A fitted model's guesses for real and hypothetical materials (not simulated directly).

ML-DFT-r2SCAN run on Ir₂Si/CdTe(001) Schottky junction finished: interfacial energy σ = 1.2 J/m²
ML-DFT-r2SCAN run on I1 K1 O6 Pt1 [P3̄1c, No. 163] finished: CBM effective mass = 3 m_e
ML-r2SCAN+rVV10 run on Cu2 Ge1 Mn1 S4 [I4̄2m, No. 121] finished: directionally averaged lattice thermal conductivity κ_l at 300 K for a monoisotopic composition (Peierls–Boltzmann equation, r2SCAN) = 7 W/m·K
ML-DFT-HSE06 run on Cl5 Ge5 Np2 Pa3 [P2/m, No. 10] finished: predicted E_gap = 0.0 eV
ML-HSE06 + SOC run on In₀.₃₁₂₅Al₀.₃₁₂₅Ga₀.₃₇₅P/AlGaP (Al content 25%) heterojunction, pseudomorphic on GaAs(001) (remark: this method failed a lab check) finished: conduction-band offset (Al₀.₂₅Ga₀.₇₅P minus In₀.₃₁₂₅Al₀.₃₁₂₅Ga₀.₃₇₅P) = -0.2 eV
ML-DFT-r2SCAN run on Ca2SiO4 [I4/mmm], Ca and Si on each other's sites, charge: 0 finished: ΔE for site exchange of a nearby atom pair = 6.5 eV
ML-DFT-r2SCAN run on Al1 Au2 Hf1(110) surface [Fm3̄m, No. 225] finished: work function = 4.6 eV
ML-r2SCAN+U run on Ni1 O5 Si2 [P2/c, No. 13] finished: predicted E_gap = 3.9 eV